A machine-learned model estimated all of the following values to approximate the stated functional; they are not calculations or measurements. Some random noise has been added.

The incremental interstitial binding energy obtained with ML-HSE06 for the complex formed when vanadium at an interstitial site joins a vacancy whose nearest neighbours include two N in Ge (remark: all defects neutral) is about 4.18 eV.
Based on ML-HSE06, the pairing energy (isolated neutral defects minus neutral pair, positive if bound) for one Re atom in place of a host Si atom adjacent to the Au_Si substitutional defect in SiGe (F-43m) is estimated at 0.8 eV.
ML-r2SCAN | substitutional Mg at the VIr/Si(001) interface (remark: an idealized interface) | segregation energy (best interface site versus semiconductor bulk, negative values favour pile-up) | about -3.6 eV
The ML-r2SCAN+rVV10 result for the impurity-modified work of separation of a film of Sn(100) on MoN(0001) (δ-MoN structure) with 0.42 ML of C at the interface (remark: this method has passed no lab check, and failed one on pairs that react) is 1.50 J/m2.
